Rough figures, taken from calculations and perturbed at random.

For migration of the In$_\text{Ag}$–V$_\text{Ag}$ pair in fcc metallic silver (Fm$\bar{3}$m), the energy required to form a vacancy at the approximate DFT (r2SCAN) level of theory is about 1.23 eV.
The ΔE$_{seg}$ per defect obtained with approximate HSE06 (VASP, on a learned potential's structure, mesh ang: 24) for a (10$\bar{1}$3) Ru GB with C solute occupying the substitutional site with more free volume is 1.4 eV.
Question: For Te on P's site next to interstitial H in zinc-blende GaP (F-43m) (remark: Te_P–H_i(+2) is lower with its parts further apart), what is the (2+/0) level relative to the valence band maximum in approximate DFT (r2SCAN)? Answer: 0.24 eV.
At the approximate PBE0 level, the (2−/3−) level relative to the valence band maximum for the B-C pair (B$_\text{N}$–C$_\text{N}$) in h-boron nitride (remark: B_N–C_N(-3) may not be converged) is 5.6 eV.
For migration of the Na$_\text{Zn}$–V$_\text{Zn}$ pair in zinc-blende ZnS (F$\bar{4}$3m, charge state -3) (remark: The guest and the vacancy have formal charges of one sign, so they may repel, and be kept together only by the definition; In r2SCAN a form with the empty site further from the guest, or the host further rearranged, lies up to 0.3 eV below the lowest compact form; The r2SCAN search in 216 sites also met a path whose top is at only about 0.9 eV), the barrier to long-range migration in three dimensions expected from approximate hybrid DFT (HSE06) is about 1.03 eV.
The predicted binding energy E$_{b}$ for (Se$_\text{S}$–H$_\text{i}$)$^{1-}$ from Se$_\text{S}^{0}$ + H$_\text{i}^{1-}$ (isolated defects minus complex) for the Se-H pair (Se$_\text{S}$–H$_\text{i}$) in 2H-moly disulfide (P6$_{3}$/mmc), using approximate DFT (r2SCAN), is about 0.28 eV.
Turning to F on N's site next to Mn on Ga's site in wurtzite GaN (P63mc), the approximate hybrid DFT (HSE06) binding energy E$_{b}$ for neutral pair from neutral constituents (isolated defects minus complex) amounts to about 2.1 eV.
